# Estimates from a network trained on simulations for real and hypothetical materials (not first-principles results)

[an ML model of the study of adsorption in HSE06+D4 (starting from r²SCAN's structures)] Ti-Fe-Ir compound Ti₅FeIr₆ (No. 71), (015) face: adsorption energy of F by HSE06+D4 = -2.02 eV
[ML-RPBE] Y5Ir4Si14 (P21/c), (010) surface: adsorption energy of CH3 by RPBE = 0.23 eV
[ML-r2SCAN meta-GGA] CaAg₄As₂ (calcium silver arsenide) (No. 166), (101̄1) face: adsorption energy of S by r2SCAN = -0.85 eV
[ML-r2SCAN meta-GGA] Ag-Mg-Au compound Ag₈MgAu₂ (No. 70), (111) face: adsorption energy of H2O by r2SCAN = -0.61 eV
[ML-RPBE] RbCdAs (rubidium cadmium arsenide) (No. 198), (210) face: adsorption energy of CO by RPBE = -0.13 eV
[ML-RPBE] Li4Ho3Ge4 (Immm), (001) surface: adsorption energy of OH by RPBE = -2.07 eV
[an ML model of the study of adsorption in HSE06 (starting from r²SCAN+rVV10's structures)] TlRh₂Se₄ (thallium rhodium selenide) (No. 12), (100) face: adsorption energy of S by HSE06 = 0.59 eV
[ML-r2SCAN meta-GGA] SePdB (Fmmm), (131) surface: adsorption energy of F by r2SCAN = -0.93 eV
[an ML model of the study of adsorption in HSE06 (starting from r²SCAN+rVV10's structures)] Ca-Mg-Pt compound Ca₂MgPt₂ (No. 71), (001) face: adsorption energy of O by HSE06 = -0.61 eV
[ML-RPBE] Ag₃Sn₆As (silver tin arsenide) (No. 191), (112̄4) face: adsorption energy of O by RPBE = 0.53 eV
[an ML model of the study of adsorption in HSE06 (starting from r²SCAN's structures)] SnO2 (Pnma), (100) surface: adsorption energy of NH3 by HSE06 = -1.17 eV
[ML-r2SCAN meta-GGA] HfZn₂Ge (hafnium zinc germanide) (No. 123), (111) face: adsorption energy of H by r2SCAN = -0.43 eV
[ML-r2SCAN meta-GGA] Ta-Pd compound TaPd₇ (No. 225), (110) face: adsorption energy of S by r2SCAN = -2.30 eV
[an ML model of the study of adsorption in HSE06+D4 (starting from r²SCAN's structures)] Cr₂GeC (No. 194), (0001) face: adsorption energy of CO by HSE06+D4 = -2.40 eV
[ML-RPBE] Ir₂GeAs (No. 31), (101) face: adsorption energy of C by RPBE = 2.74 eV
[an ML model of the study of adsorption in HSE06+D4 (starting from r²SCAN's structures)] Zr5La3Ge (P63/mcm), (10-10) surface: adsorption energy of S by HSE06+D4 = -3.88 eV
[ML-RPBE] Ca4Zn3Ga (R-3m), (01-18) surface: adsorption energy of N by RPBE = -0.50 eV
[ML-RPBE] Cr₃PC₂ (No. 194), (101̄0) face: adsorption energy of C by RPBE = 2.23 eV
[ML-r2SCAN meta-GGA] ErS (erbium sulfide) (No. 225), (100) face: adsorption energy of S by r2SCAN = -1.63 eV
[an ML model of the study of adsorption in HSE06 (starting from r²SCAN's structures)] TaPt2Zn (P4/mmm), (100) surface: adsorption energy of HCOO by HSE06 = -2.68 eV
[ML-BEEF-vdW, on RPBE's structures] Tb2Cr2C3 (C2/m), (001) surface: adsorption energy of O by BEEF-vdW = -2.32 eV
[ML-RPBE] HfNbInC (P-6m2), (20-23) surface: adsorption energy of H by RPBE = -0.86 eV
[ML-RPBE] ZnGeTeS (No. 3), (100) face: adsorption energy of C by RPBE = 4.69 eV
[ML-RPBE] Rh-Ti-Sn compound Rh₂TiSn (No. 139), (112) face: adsorption energy of H by RPBE = -0.37 eV
[an ML model of the study of adsorption in HSE06 (starting from r²SCAN's structures)] U₄MnAl₃Te₄ (uranium manganese aluminum telluride) (No. 51), (001) face: adsorption energy of Cl by HSE06 = -1.12 eV
[ML-BEEF-vdW, on RPBE's structures] Mg-Ti-Ir compound MgTi₂Ir₉ (No. 123), (001) face: adsorption energy of H by BEEF-vdW = -0.55 eV
[an ML model of the study of adsorption in HSE06+D4 (starting from r²SCAN+rVV10's structures)] Sr14Ti5Zn7In11Ga (P-3m1), (10-10) surface: adsorption energy of CO by HSE06+D4 = -1.93 eV
[an ML model of the study of adsorption in HSE06+D4 (starting from r²SCAN's structures)] HoRh₃O₆ (holmium rhodium oxide) (No. 12), (401) face: adsorption energy of CO by HSE06+D4 = -2.63 eV
[an ML model of the study of adsorption in HSE06+D4 (starting from r²SCAN+rVV10's structures)] Co-Ni-Pt compound Co₂NiPt₂ (No. 107), (110) face: adsorption energy of H2O by HSE06+D4 = -0.56 eV
[ML-RPBE] LuBiO₃ (lutetium bismuth oxide) (No. 161), (0001) face: adsorption energy of H by RPBE = 0.18 eV
[ML-RPBE] TiFePt2 (I4/mmm), (112) surface: adsorption energy of O by RPBE = -0.78 eV
[an ML model of the study of adsorption in HSE06 (starting from r²SCAN's structures)] Rh-Pd-Zn-Ga compound RhPdZnGa (No. 216), (110) face: adsorption energy of OH by HSE06 = 0.24 eV